These calculated values have been blurred a little, so none is exact

{"formula": "diamond cubic Si", "case": "complex of gallium replacing a silicon atom and an extra, interstitial iron atom", "xc": "approximate HSE06", "Fermi-level-dependent binding energy at mid-gap [eV]": 0.55}
{"formula": "ferroelectric orthorhombic HfO2", "case": "vacancy of O next to interstitial H", "xc": "approximate HSE06", "remark": "the atom fills the vacancy", "binding energy, neutral complex from neutral partners [eV]": 3.07}
{"formula": "α-Al2O3", "case": "C on the O site paired with Ga at an Al site", "xc": "approximate HSE06", "fixed-charge binding energy for C_O(-1) + Ga_Al(0) → C_O–Ga_Al(-1) [eV]": 0.81}
{"formula": "alpha-quartz SiO2", "sg": "P3221", "case": "S on O's site next to a vacancy of Si", "xc": "approximate HSE06", "remark": "the host may rearrange around v_Si(-2)", "binding energy for S_O(0) + v_Si(-2) → S_O–v_Si(-2) [eV]": 4.42}
{"formula": "wurtzite ZnO", "case": "N on O's site next to Na on Zn's site", "xc": "approximate HSE06", "remark": "N_O–Na_Zn(+4) may not be converged; the host may rearrange around N_O(+3); a level of Na_Zn may be missing", "fixed-charge binding energy (q = +4) [eV]": 3.03}
{"formula": "4H-SiC", "case": "O atom at an interstitial site beside a Be atom occupying a Si site", "xc": "approximate HSE06", "remark": "Be_Si–O_i can rearrange into a lower defect", "binding energy (positive if they attract) (Fermi level at the valence band's top) [eV]": 1.86}
{"formula": "zinc-blende InP", "case": "C_P-Mg_In complex", "xc": "approximate HSE06", "binding energy for all-neutral constituents [eV]": -0.31}
{"formula": "bixbyite Y2O3", "case": "nearest-neighbor pair of an extra, interstitial O atom and F replacing an O atom", "xc": "approximate HSE06", "remark": "the host may rearrange around F_O–O_i(0)", "binding energy (positive if they attract) (between neutral defects) [eV]": 3.08}
{"formula": "rutile GeO2", "case": "nearest-neighbor pair of Ga in place of one Ge atom and Al at a Ge site", "xc": "approximate HSE06", "remark": "the host may rearrange around Al_Ge–Ga_Ge(+1)", "defect-pair binding energy for Al_Ge(0) + Ga_Ge(0) + h⁺ → Al_Ge–Ga_Ge(+1) [eV]": 0.38}
{"formula": "monoclinic Ga2O3", "case": "complex of C in place of one O atom and Fe in place of one Ga atom", "xc": "approximate HSE06", "binding energy of the neutral pair [eV]": -0.49}
{"formula": "bixbyite In2O3", "sg": "Ia-3", "case": "Ge on In's site next to Mg on In's site", "xc": "approximate HSE06", "defect-pair binding energy for Ge_In(+1) + Mg_In(0) → Ge_In–Mg_In(+1) [eV]": 0.17}
{"formula": "wurtzite GaN", "sg": "P63mc", "case": "complex of a C_N substitution and the nitrogen vacancy", "xc": "approximate HSE06", "neutral binding energy [eV]": 2.74}